Machine-learning estimates, not calculations

Within ML-predicted r²SCAN+rVV10, P63/mmc Ru(10-11) on P21/m NbSe3(001) is found to have a work of separation W_sep of 2.59 J m-2. Within ML-predicted r²SCAN+rVV10, the CaNb2O6(010) (Pbcn)/InTaO4(110) (P2/c) interface is found to have a work of separation W_sep of 1.19 J m-2. the NbTe2(20-1) (C2/m)/MoO2(010) (P2_1/c) interface was studied in ML-predicted r²SCAN+rVV10, where its work of separation W_sep equals 0.34 J m-2. the LaCuO2(11-20) (R-3m)/BaTiO3(210) (P4mm) interface was studied in ML-predicted r²SCAN+rVV10, where its work of separation W_sep equals 1.15 J m-2. Within ML-predicted r²SCAN+rVV10, the Fe3C(010) (Pnma)/Na2Se(110) (Fm-3m) interface (remark: this method failed a lab check: work of separation) is found to have a work of separation W_sep of 1.24 J m-2. Within ML-predicted r²SCAN+rVV10, the AgInSe2(101) (I-42d)/CaTe(100) (Fm-3m) interface is found to have a work of separation W_sep of 0.38 J m-2. the W2B(001) (I4/mcm)/Ge(100) (Fd-3m) interface was studied in ML-predicted r²SCAN+rVV10 (remark: this method failed a lab check: work of separation), where its work of separation W_sep equals 3.75 J m-2. the In(101) (I4/mmm)/SnWO4(010) (Pnna) interface was studied in ML-predicted r²SCAN+rVV10 (remark: this method failed a lab check: work of separation), where its work of separation W_sep equals 0.35 J m-2. Within ML-predicted r²SCAN+rVV10, the Rh(100) (Fm-3m)/AlAs(111)B (F-43m) interface (remark: this method failed a lab check: work of separation) is found to have a work of separation W_sep of 3.76 J m-2. Within ML-predicted r²SCAN+rVV10, the Co2FeAl(111) (Fm-3m)/Bi2Se3(0001) (R-3m) interface (remark: this method failed a lab check: work of separation) is found to have a work of separation W_sep of 1.75 J m-2. the PtAl(110) (P2_13)/BaSrTi2O6(100) (I4mm) [perovskite (110)] interface was studied in ML-predicted r²SCAN+rVV10 (remark: this method failed a lab check: work of separation), where its work of separation W_sep equals 1.58 J m-2. Within ML-predicted r²SCAN+rVV10, the Pb(111)/HfSi2(101) interface (remark: this method has passed no lab check, and failed one on pairs that react) is found to have a work of separation W_sep of 1.32 J m-2. Within ML-predicted r²SCAN+rVV10, R-3m PdCoO2(01-15) on I4/m Nb21S8(110) is found to have a work of separation W_sep of 4.28 J m-2. Within ML-predicted r²SCAN+rVV10, the TaC(100) (Fm-3m)/Nb2AlC(0001) (P6_3/mmc) interface is found to have a work of separation W_sep of 4.05 J m-2. Within ML-predicted r²SCAN+rVV10, the RbSmO2(0001) (R-3m)/SrAu2O4(100) (I4_1/a) interface is found to have a work of separation W_sep of 0.94 J m-2. Within ML-predicted r²SCAN+rVV10, the NdOBr(001) (P4/nmm)/Ca4P2O(001) (I4/mmm) interface is found to have a work of separation W_sep of 0.28 J m-2.